{"compound": "a-ZrO2 with a TaZr overlayer", "method": "ML-DFT (r2SCAN)", "remark": "a learned potential made the glass; this method failed a lab check", "eWF [eV]": 3.77}
{"compound": "W alloyed with Y (T = 500 K)", "method": "ML-DFT (r2SCAN)", "GB segregation free energy [eV]": -1.87}
{"compound": "lithium chromium titanium sulfide (Li4CrTi3S8)", "space_group": "Cm", "system": "Mg at the S position, Δμ at the growth limit of lowest defect ΔHf", "method": "ML-r2SCAN with HSE06 band edges", "remark": "further charges may be stable", "formation energy (EF = Eg/2) [eV]": 2.32}
{"compound": "O16 P4 Sc2 Sr3", "space_group": "P31c", "method": "ML-DFT (r2SCAN)", "ΔHf [eV/atom]": -3.15}
{"compound": "Y-Ni-Cu-Al compound Y2NiCu3Al4", "space_group": "P-31m", "method": "ML-DFT (r2SCAN)", "ωp [eV]": 4.98}
{"compound": "Mn3ZrS5", "space_group": "Cm", "system": "at 300 K", "method": "ML-DFT (r2SCAN)", "lattice contribution to thermal conductivity in the isotopically pure limit [W/(m·K)]": 1.55}
{"compound": "glassy (In0.76Y0.24)2O3", "method": "ML-r2SCAN+rVV10", "remark": "a learned potential made the glass", "mass per unit volume [g/cm3]": 6.46}
{"compound": "orthorhombic AgCu2PS4(110) on a hexagonal MoTe2(0001) substrate", "method": "ML-r2SCAN+rVV10 with HSE06 band edges", "barrier height for holes going from AgCu2PS4 to MoTe2 [eV]": -0.30}
{"compound": "copper manganese selenide (Cu4MnSe4)", "space_group": "P-43m", "system": "(100) slab", "method": "ML-DFT (r2SCAN)", "work function Φ [eV]": 5.32}
{"compound": "lead magnesium oxide (PbMg2O3)", "space_group": "Immm", "system": "Te at an interstitial site", "method": "an ML model of the study of a defect (r2SCAN, against HSE06's band edges)", "remark": "further charges may be stable", "defect formation enthalpy at mid-gap EF under the growth conditions most favourable to the defect [eV]": 6.33}
{"compound": "Ca-Pd-Ir compound CaPdIr4", "space_group": "F-43m", "method": "ML-DFT (r2SCAN)", "bulk modulus [GPa]": 232}
{"compound": "Ba4 Ga2 O11 Si2", "space_group": "C2", "system": "neutral vacancy on the O sublattice, O-rich chemical potentials", "method": "ML-PBE0", "E_f [eV]": 4.25}
{"compound": "Sc-Zn-Al compound ScZnAl2", "space_group": "Cmcm", "method": "ML-DFT (r2SCAN)", "ωp [eV]": 4.34}
{"compound": "Ca-Zn-Bi compound CaZn2Bi2", "space_group": "P-3m1", "method": "ML-r2SCAN+rVV10", "ΔHf [eV/atom]": -0.37}
{"compound": "P21/c Sr2B2O5(101) on Pmc21 ScAlN2(010) [wurtzite (10-10)]", "method": "ML-r2SCAN+rVV10", "remark": "this method failed a lab check", "interface separation energy [J/m²]": 1.43}
{"compound": "Mo-Pt compound Mo4Pt", "space_group": "I4/m", "method": "ML-DFT (r2SCAN)", "remark": "without LO-TO splitting", "highest optical phonon frequency at Γ [cm-1]": 246}